Estimated by a model fitted to DFT

Crystal & Theory & Remark & Interfacial work of separation [J m⁻²] \\
\hline
hexagonal TiB$_2$ (10$\bar{1}$2)/monoclinic HfO$_2$ (11$\bar{1}$) interface & ML-estimated r2SCAN+rVV10 & this method failed a lab check: work of separation & 1.89 \\
tetragonal NbTe$_4$ (100)/cubic RuAl (100) interface & ML-estimated r2SCAN+rVV10 & - & 3.14 \\
cubic LaZn (110)/cubic MgAg (110) interface & ML-estimated r2SCAN+rVV10 & - & 1.77 \\
tetragonal TiSb$_2$ (101)/cubic LuMg (110) interface & ML-estimated r2SCAN+rVV10 & - & 2.27 \\
cubic KI (100)/rhombohedral KYS$_2$ (0001) interface & ML-estimated r2SCAN+rVV10 & - & 0.33 \\
cubic Ir$_2$P (100)/rhombohedral TlErS$_2$ (0001) interface & ML-estimated r2SCAN+rVV10 & this method failed a lab check: work of separation & 1.06 \\
Pa-3 PtP2(100) on I4/mmm SnF4(001) & ML-estimated r2SCAN+rVV10 & - & 0.46 \\
tetragonal Bi$_2$O$_2$Se (101)/monoclinic BiS$_2$ (10$\bar{1}$) interface & ML-estimated r2SCAN+rVV10 & - & 0.69 \\
hexagonal TaSi$_2$ (10$\bar{1}$1)/cubic PtSn$_2$ (111) interface & ML-estimated r2SCAN+rVV10 & - & 1.82 \\
tetragonal TaAs (001)/tetragonal ZnF$_2$ (100) interface & ML-estimated r2SCAN+rVV10 & this method failed a lab check: work of separation & 2.67 \\
P63/mcm Ti5Si3(10-10) on Fm-3m Xe(110) & ML-estimated r2SCAN+rVV10 & this method failed a lab check: work of separation & 0.32 \\
rhombohedral RbHoS$_2$ (0001)/tetragonal La$_2$O$_2$Te (101) interface & ML-estimated r2SCAN+rVV10 & - & 0.85 \\
cubic CoGa (110)/hexagonal LiNbO$_2$ (0001) interface & ML-estimated r2SCAN+rVV10 & this method failed a lab check: work of separation & 1.02 \\
rhombohedral Bi (0001)/tetragonal V$_5$Si$_3$ (101) interface & ML-estimated r2SCAN+rVV10 & - & 1.76 \\
rhombohedral TeO$_3$ (01$\bar{1}$2)/orthorhombic MgTi$_2$O$_5$ (110) interface & ML-estimated r2SCAN+rVV10 & - & 1.98 \\
cubic Mo$_3$Ga (111)/hexagonal Tm (0001) interface & ML-estimated r2SCAN+rVV10 & - & 3.81 \\